Surrogate-model predictions

compound	case	functional	energy barrier for diffusion (excluding formation) [eV]
4H-SiC	Cr_int(+3)	ML-predicted HSE06	3